{"compound": "Sr₂V₂O₇", "space_group": "Cmc2₁", "system": "vanadium-on-Sr antisite defect, at the defect's most favorable μ limit", "method": "ML-r2SCAN with HSE06 band edges", "remark": "further charges may be stable", "defect formation enthalpy with the Fermi energy at midgap [eV]": -0.51}
{"compound": "ScSbSe₃", "space_group": "P2₁/m", "system": "Br at the Se position (Br_Se), at the defect's most favorable μ limit", "method": "ML-r2SCAN+rVV10 with HSE06 band edges", "remark": "further charges may be stable", "defect formation enthalpy with the Fermi energy at midgap [eV]": 0.69}